Properties predicted by machine learning for real and hypothetical materials

ML-r²SCANh predicts that MgZn2Se3 (Cc) (remark: without LO-TO splitting) has an ω_max(Γ) of 296 cm-1.
ML-DFT (r2SCAN) gives O₆Sr₂TeZn (Fm-3m, no. 225) an average linear thermal expansion coefficient at 300 K of 11.9 ×10⁻⁶ K⁻¹.
ML-r²SCAN+U predicts that HK₃O₂₀Pu₄Ti₄ (C2/c, no. 15) has an enthalpy of formation of -2.93 eV per atom.
ML-DFT (r2SCAN) gives (Rb,Nb)Ox-inserted amorphous SiO₂/HfO₂ (inserted cations: 75% Rb, 25% Nb) (remark: a learned potential made the glass; this method failed a lab check; the HfO2 is largely crystalline) a threshold voltage shift ΔVth of -1.645 V.
ML-hybrid DFT (HSE06) gives C on O's site in BaMgO2 (Cmcm) (remark: further charges may be stable) a (+/0) defect level above the top of the valence band of 2.26 eV.
ML-DFT (r2SCAN) gives Ta3CSe3 (R-3) an electron-phonon resistivity at 300 K of 107 μΩ cm.
ML-r²SCAN+rVV10 gives AsBe₂Ga₂O₂Sb (P-4m2, no. 115) a shear modulus of 49.0 GPa.
ML-hybrid DFT (HSE06) predicts that CaGe₃Se₄ (1 1 0) (Pmn2₁, no. 31) (from the bulk band edges) has an ionization potential of 4.86 eV.
ML-r²SCAN+rVV10 predicts that a-La₁₆.₄Zr₁₃.₈Y₇.₁O₆₂.₈ (remark: a learned potential made the glass) has a mass density (ρ) of 5.77 g/cm3.
ML-r²SCAN with HSE06 band edges predicts that TaRu on top of Ga₂AsP(001) (remark: this method failed a lab check) has a Schottky barrier Φn of 1.03 eV.
ML-r²SCAN+rVV10 gives BBaBi₂F₁₅Ra₂ (1 1 0) (Pbam, no. 55) an ionization potential of 7.39 eV.
ML-DFT (r2SCAN) predicts that Fe₃Ho₄La₂Mo₂N₁₅W (0 1 -1) (P-1, no. 2) (from the bulk band edges) (remark: 4f levels left out) has an ionization potential of 4.44 eV.
ML-r²SCAN+rVV10 with HSE06 band edges gives corundum-type Mg₄Nb₂O₉(0001) deposited on hexagonal BeO(10-10) a valence band discontinuity ΔEv (positive if higher in Mg₄Nb₂O₉) of 0.58 eV.
ML-DFT (r2SCAN) predicts that Ti₅Sn₃ on top of SiGe(110) has an areal energy density of the interface of 0.01 J/m^2.
ML-r²SCAN+rVV10 with HSE06 band edges gives In₂O₃(0001) (corundum type) with a Na(110) overlayer a Schottky barrier Φn of -0.74 eV.
ML-r²SCAN+rVV10 gives ordered Na₀.₅Li₀.₅Sc₂InSe₅ (P1, no. 1) an effective hole mass of 0.82 m₀.